Estimates, from a fitted model

# ML-estimated highest zone-centre phonon frequency [meV]; ML-estimated shear modulus [GPa]
AlFe2SbF12 88, 24
K₂NaMnZr₆N₆ 75, 70
Zr₂RbS₄ 47, 23
LiBr₀.₉₂Cl₀.₀₈ 25, 16
Ca6NbSe8 32, 28
PrOF 54, 58
V₆O₅ 67, 100
BAs₀.₀₁P₀.₉₉ 100, 160
Fe₂TmCaP₃ 49, 54
KCrTi₂O₆ (C2/c) 100, 62
CaTaP 46, 54
YAl₃Fe₄O₁₂ 95, 100
As₁.₇₆Bi₀.₂₄O₃ 100, 20
NH₅PS₃Br 320, 5.6
Li₂SnO₆H₆ 340, 27
NaBiP₂Se₆ 56, 12